Estimated by a model fitted to DFT

indium gallium zinc oxide (P2/m, no. 10), Al–Zn defect pair (Al_Zn–Zn_Ga), ordered mixed crystal; surrogate HSE06; complex binding energy (Al_Zn[+] + Zn_Ga[0] -> (Al_Zn–Zn_Ga)[+], energy cost of separating the pair) 0.1 eV
c-diindium trioxide, Mo–Mo defect pair (Mo_In–Mo_In); estimated HSE06; complex binding energy (Mo_In[2+] + Mo_In[2+] -> (Mo_In–Mo_In)[4+], energy cost of separating the pair) -1.11 eV
zinc blende Si0.5Ge0.5 (F-43m, no. 216), O–S defect pair (O_Si–S_Si), ordered mixed crystal; estimated HSE06; complex binding energy (EF at the VBM, energy cost of separating the pair) 0.13 eV
wurtzite AlN (P63mc), Ag on Al's site next to Fe on Al's site; ML-estimated HSE06; complex binding energy (Ag_Al[0] + Fe_Al[0] -> (Ag_Al–Fe_Al)[0], energy cost of separating the pair) 0.37 eV
disilicon dinitride oxide (Cmc2_1, no. 36), As–F defect pair (As_N–F_i); estimated HSE06; complex binding energy (As_N[+] + F_i[0] -> (As_N–F_i)[+], energy cost of separating the pair) 2.7 eV
elemental silicon-I, Ag–Ag defect pair (Ag_Si–Ag_Si); estimated HSE06; complex binding energy (Ag_Si[−] + Ag_Si[0] -> (Ag_Si–Ag_Si)[−], energy cost of separating the pair) 1.82 eV
sapphire (aluminum(III) oxide), Re–Zn defect pair (Re_Al–Zn_Al); ML-predicted HSE06; complex binding energy (Re_Al[2+] + Zn_Al[−] -> (Re_Al–Zn_Al)[+], energy cost of separating the pair) 1.04 eV
2H-moly disulfide (P6_3/mmc, no. 194), N–Be defect pair (N_S–Be_i); surrogate HSE06; complex binding energy (EF at midgap, energy cost of separating the pair) 2.33 eV
β-trisilicon tetranitride (P6_3/m, no. 176), Fe–P defect pair (Fe_Si–P_Si); ML-predicted HSE06; complex binding energy (Fe_Si[−] + P_Si[+] -> (Fe_Si–P_Si)[0], energy cost of separating the pair) 0.82 eV
cubic boron monoarsenide, F–F defect pair (F_As–F_As); estimated HSE06; complex binding energy (neutral defects, energy cost of separating the pair) 1.67 eV
zinc blende indium monophosphide (F-43m, no. 216), Cd–Re defect pair (Cd_In–Re_In); estimated HSE06; complex binding energy (neutral defects, energy cost of separating the pair) 1.39 eV
anatase titanium(IV) oxide (I4_1/amd, no. 141), vacancy–Mn defect pair (Va_Ti–Mn_i); ML-estimated HSE06; complex binding energy (neutral defects, energy cost of separating the pair) 6.11 eV
zinc blende ZnSe, Al–Ga defect pair (Al_Zn–Ga_Se); ML-HSE06; complex binding energy (Al_Zn[+] + Ga_Se[−] -> (Al_Zn–Ga_Se)[0], energy cost of separating the pair) 0.78 eV
2H-tungsten(IV) sulfide (P6_3/mmc, no. 194), Cl–Y defect pair (Cl_S–Y_W); surrogate HSE06; complex binding energy (Cl_S[+] + Y_W[−] -> (Cl_S–Y_W)[0], energy cost of separating the pair) 1.13 eV
CuAu-type In0.5Ga0.5As, Be–Cl defect pair (Be_Ga–Cl_i), ordered mixed crystal; surrogate HSE06; complex binding energy (EF at midgap, energy cost of separating the pair) 0.81 eV
cubic scandium sesquioxide, P–Na defect pair (P_O–Na_i); surrogate HSE06; complex binding energy (neutral defects, energy cost of separating the pair) 3.46 eV